Properties predicted by machine learning for possibly hypothetical materials (not simulated directly).

We ran ML-r2SCAN shifted to the HSE06 gap on Ge₁₄As₂₁H₁₂C₆N₅ (space group C2) and found that its Abbe number is 7.3.